Estimated by a model fitted to DFT

ML-r²SCAN+rVV10 run on P-3m1 Tm2O2S(0001) on P63/m Si3N4(0001) finished: work of separation W_sep = 3.46 J/m²
ML-r²SCAN+rVV10 run on marcasite-type NiSb₂(010)/MgCu2-type ZrW₂(110) interface finished: work of separation W_sep = 3.65 J/m²
ML-r²SCAN+rVV10 run on P63/mmc AuSn(0001) on I4/mmm Hf3Te2(001) finished: work of separation W_sep = 0.8 J/m²
ML-r²SCAN+rVV10 run on orthorhombic Ru₄Si₃(001)/B35 CoSn(101̄0) interface finished: work of separation W_sep = 4.16 J/m²
ML-r²SCAN+rVV10 run on Fm-3m GdSb(100) on I4/m Nb4N5(100) finished: work of separation W_sep = 1.83 J/m²
ML-r²SCAN+rVV10 run on cubic SrMg(110)/t-HfO₂(100) interface (remark: this method failed a lab check: work of separation) finished: work of separation W_sep = 1.21 J/m²
ML-r²SCAN+rVV10 run on P6/mmm ZrB2(11-20) on Fm-3m Au(111) finished: work of separation W_sep = 3.04 J/m²
ML-r²SCAN+rVV10 run on R-3m Y2C(0001) on C2/m TaAs2(10-1) finished: work of separation W_sep = 2.71 J/m²
ML-r²SCAN+rVV10 run on orthorhombic Ca₃VN₃(010)/tetragonal Ca₃BN₃(110) interface finished: work of separation W_sep = 1.79 J/m²
ML-r²SCAN+rVV10 run on hexagonal MgB₂(101̄1)/rhombohedral double perovskite Ba₂BiSbO₆(112̄0) interface (remark: this method failed a lab check: work of separation) finished: work of separation W_sep = 2.5 J/m²
ML-r²SCAN+rVV10 run on orthorhombic BaCO₃(001)/rhombohedral KLaTe₂(112̄0) interface finished: work of separation W_sep = 0.46 J/m²
ML-r²SCAN+rVV10 run on L12 ThRh₃(111)/CaCu5-type YCo₅(0001) interface finished: work of separation W_sep = 3.94 J/m²
ML-r²SCAN+rVV10 run on rutile-type IrO₂(100)/face-centered cubic Au(110) interface finished: work of separation W_sep = 1.4 J/m²
ML-r²SCAN+rVV10 run on L12-ordered CuAu₃(100)/cubic TmAu(100) interface finished: work of separation W_sep = 3.43 J/m²
ML-r²SCAN+rVV10 run on Cmcm NiB(010) on Fm-3m Pt(111) finished: work of separation W_sep = 3.51 J/m²
ML-r²SCAN+rVV10 run on tetragonal Fe₂B(001)/tetragonal Nb₅Se₄(100) interface finished: work of separation W_sep = 2.1 J/m²
ML-r²SCAN+rVV10 run on TiAl(101) on Sn-ended CaSnO3(010) (orthorhombic perovskite structure) (remark: this method failed a lab check: a work of adhesion's change between two substrates) finished: work of separation W_sep = 3.62 J/m²
ML-r²SCAN+rVV10 run on P63/mcm Zr5Si3(10-10) on P4/nmm Bi2OS2(001) (remark: this method failed a lab check: work of separation) finished: work of separation W_sep = 2.87 J/m²
ML-r²SCAN+rVV10 run on Pmmn Cu3Al(001) on C2/c Cu6Sn5(110) finished: work of separation W_sep = 2.54 J/m²
ML-r²SCAN+rVV10 run on tetragonal FePt(001)/cubic BP(110) interface (remark: this method failed a lab check: work of separation) finished: work of separation W_sep = 4.3 J/m²
ML-r²SCAN+rVV10 run on body-centered cubic Li(110)/cubic BeSe(111)A interface (remark: this method failed a lab check: work of separation) finished: work of separation W_sep = 1.04 J/m²
ML-r²SCAN+rVV10 run on hexagonal Ti(0001)/hexagonal Zr₅Si₃(0001) interface finished: work of separation W_sep = 4.08 J/m²
ML-r²SCAN+rVV10 run on tetragonal Pt₂Si(101)/hexagonal AlB₂(101̄1) interface finished: work of separation W_sep = 2.52 J/m²
ML-r²SCAN+rVV10 run on hexagonal Ti₂InN(0001)/tetragonal InGaAs₂(100) [zincblende (110)] interface (remark: this method failed a lab check: work of separation) finished: work of separation W_sep = 2.9 J/m²